Sr-Ir-Ga compound SrIrGa6 (space group P4/mmm) | ML-r2SCAN meta-GGA | estimated band gap 0.00 eV